Estimated by a model fitted to DFT

With ML-estimated r²SCAN+rVV10, we obtain for Mo<sub>2</sub>C(010)/WC(11-20) an ideal work of separation of 5.66 J/m^2.

With ML-estimated r²SCAN+rVV10, we obtain for Ti<sub>6</sub>O(10-10)/Ti(0001) an ideal work of separation of 4.1 J/m^2.

Calculations on CuAl<sub>2</sub>(110)/Ca<sub>2</sub>ZnN<sub>2</sub>(001) with ML-estimated r²SCAN+rVV10 (remark: this method failed a lab check: work of separation) yield an ideal work of separation of 1.41 J/m^2.

Calculations on ThRh<sub>3</sub>(111)/B<sub>13</sub>C<sub>2</sub>(01-12) with ML-estimated r²SCAN+rVV10 yield an ideal work of separation of 4.43 J/m^2.

With ML-estimated r²SCAN+rVV10, we obtain for V<sub>3</sub>Si(111)/cubic C(111) (remark: this method failed a lab check: work of separation) an ideal work of separation of 5.79 J/m^2.

With ML-estimated r²SCAN+rVV10, we obtain for AlB<sub>2</sub>(10-12)/Pt<sub>2</sub>Si(101) an ideal work of separation of 2.63 J/m^2.

With ML-estimated r²SCAN+rVV10, we obtain for GdScO<sub>3</sub>(001)/CaZrO<sub>3</sub>(001) an ideal work of separation of 3.25 J/m^2.

Calculations on Cu(111)/HfGe<sub>2</sub>(010) with ML-estimated r²SCAN+rVV10 yield an ideal work of separation of 2.91 J/m^2.

Calculations on P4/mbm Hf3Si2(111) on P213 RuSi(110) with ML-estimated r²SCAN+rVV10 (remark: this method failed a lab check: work of separation) yield an ideal work of separation of 3.96 J/m^2.

Calculations on Pm-3m Ni3Si(110) on P63/mmc Ta4AlC3(0001) with ML-estimated r²SCAN+rVV10 yield an ideal work of separation of 5.09 J/m^2.

With ML-estimated r²SCAN+rVV10, we obtain for RuO<sub>2</sub>(101)/SiSe<sub>2</sub>(110) (remark: this method failed a lab check: work of separation) an ideal work of separation of 0.26 J/m^2.

Calculations on Pnma NiSi(011) on Fm-3m Ag(110) with ML-estimated r²SCAN+rVV10 yield an ideal work of separation of 2.13 J/m^2.

With ML-estimated r²SCAN+rVV10, we obtain for TmTl(110)/WN(0001) an ideal work of separation of 4.05 J/m^2.

With ML-estimated r²SCAN+rVV10, we obtain for I4mm Pb2ZrTiO6(100) [perovskite (110)] on P-4m2 InGaP2(100) [zincblende (110)] an ideal work of separation of 1.12 J/m^2.

With ML-estimated r²SCAN+rVV10, we obtain for P6/mmm La10Si8O3(10-10) on Pm-3m YbIn(111) an ideal work of separation of 1.99 J/m^2.

Calculations on CuAu<sub>3</sub>(111)/InGaO<sub>3</sub>(0001) with ML-estimated r²SCAN+rVV10 (remark: this method failed a lab check: work of separation) yield an ideal work of separation of 0.97 J/m^2.

With ML-estimated r²SCAN+rVV10, we obtain for the K-terminated cubic perovskite-type KMgF<sub>3</sub>(001)–Pt(001) interface (remark: this method failed a lab check: a work of adhesion's change between two substrates) an ideal work of separation of 0.43 J/m^2.

Calculations on Cr(110) on Mo-ended Mo2B(001) (CuAl2 structure) with ML-estimated r²SCAN+rVV10 (remark: this method has passed no lab check, and failed one on pairs that react) yield an ideal work of separation of 4.99 J/m^2.

Calculations on Ag(100)/Y<sub>2</sub>C<sub>3</sub>(100) with ML-estimated r²SCAN+rVV10 yield an ideal work of separation of 1.62 J/m^2.

With ML-estimated r²SCAN+rVV10, we obtain for ScPdSb(100)/MgSb<sub>2</sub>O<sub>6</sub>(100) an ideal work of separation of 2.09 J/m^2.

Calculations on Pnma LaBO3(101) on Pca21 HfO2(100) with ML-estimated r²SCAN+rVV10 yield an ideal work of separation of 1.6 J/m^2.

With ML-estimated r²SCAN+rVV10, we obtain for AlB2-type YSi<sub>2</sub>(11-20)/NdNbO<sub>4</sub>(010) (remark: this method failed a lab check: work of separation) an ideal work of separation of 0.92 J/m^2.

Calculations on I4/mmm TiH2(112) on Fm-3m TaC(100) with ML-estimated r²SCAN+rVV10 yield an ideal work of separation of 2.19 J/m^2.

With ML-estimated r²SCAN+rVV10, we obtain for YZn(110)/LaLuO<sub>3</sub>(100) (remark: this method failed a lab check: work of separation) an ideal work of separation of 1.56 J/m^2.

With ML-estimated r²SCAN+rVV10, we obtain for ThOS(001)/InGaAs<sub>2</sub>(112) [zincblende (110)] an ideal work of separation of 0.4 J/m^2.

With ML-estimated r²SCAN+rVV10, we obtain for Pm-3m TmMg(100) on Pm-3m NdCd(110) an ideal work of separation of 2.03 J/m^2.

With ML-estimated r²SCAN+rVV10, we obtain for BaHCl(101)/cubic CdSe(100) an ideal work of separation of 0.63 J/m^2.

Calculations on NdB<sub>6</sub>(111)/FeSn(0001) with ML-estimated r²SCAN+rVV10 yield an ideal work of separation of 2.53 J/m^2.

Calculations on HfSi<sub>2</sub>(001)/Al(111) with ML-estimated r²SCAN+rVV10 yield an ideal work of separation of 2.2 J/m^2.

Calculations on ZrRh<sub>3</sub>(100)/cubic TaN(100) with ML-estimated r²SCAN+rVV10 yield an ideal work of separation of 3.95 J/m^2.

With ML-estimated r²SCAN+rVV10, we obtain for HfSe<sub>2</sub>(0001)/Ba<sub>5</sub>Nb<sub>4</sub>O<sub>15</sub>(0001) an ideal work of separation of 0.36 J/m^2.

With ML-estimated r²SCAN+rVV10, we obtain for R-3m CuCrO2(11-20) on Fm-3m NaBr(100) an ideal work of separation of 0.47 J/m^2.